Properties predicted by machine learning for real and hypothetical materials

ML-r2SCAN+rVV10 run on Mo₃P₂S₂₀ in P1, No. 1 finished: estimated E_gap with SO coupling = 1.91 eV
ML-HSE06 run on Mg₂Pd₄BiAs₃ in P-4m2, No. 115 finished: estimated E_gap with SO coupling = 0.00 eV